Estimated by a model fitted to DFT

K<sub>2</sub>SiF<sub>6</sub>(111) on MgO<sub>2</sub>H<sub>2</sub>(0001) was studied in ML-predicted r2SCAN+rVV10, where its work of separation equals 0.41 J/m².

Within ML-predicted r2SCAN+rVV10, Fd-3m Fe3O4(111) on Pm-3m HoHg(110) is found to have a work of separation of 2.95 J/m².

YScO<sub>3</sub>(110) on ilmenite-type CaSnO<sub>3</sub>(0001) was studied in ML-predicted r2SCAN+rVV10, where its work of separation equals 1.68 J/m².

Pm-3m ThTe(111) on Pm-3m ScPd3(100) was studied in ML-predicted r2SCAN+rVV10, where its work of separation equals 3.38 J/m².

YGa<sub>2</sub>(10-11) on IrGe(011) was studied in ML-predicted r2SCAN+rVV10, where its work of separation equals 2.49 J/m².

a Ce(001)/W<sub>2</sub>C(111) (ζ-Fe2N type) stack was studied in ML-predicted r2SCAN+rVV10 (remark: this method has passed no lab check, and failed one on pairs that react), where its work of separation equals 3.72 J/m².

Ta<sub>2</sub>Ni(211) on Yb(111) was studied in ML-predicted r2SCAN+rVV10, where its work of separation equals 2.78 J/m².

Within ML-predicted r2SCAN+rVV10, LiAlGe(110) on cubic C(100) is found to have a work of separation of 3.44 J/m².

Within ML-predicted r2SCAN+rVV10, Nb(110) on Ta<sub>2</sub>C(0001) is found to have a work of separation of 5.45 J/m².

C2/m Gd3BiO3(100) on Pm-3m KZnF3(100) was studied in ML-predicted r2SCAN+rVV10, where its work of separation equals 1.14 J/m².

Within ML-predicted r2SCAN+rVV10, Im-3m Nb(110) on Fd-3m ZnFe2O4(100) (remark: this method failed a lab check: work of separation) is found to have a work of separation of 3.57 J/m².

hexagonal NbN(10-12) on WB<sub>2</sub>(10-12) was studied in ML-predicted r2SCAN+rVV10, where its work of separation equals 3.74 J/m².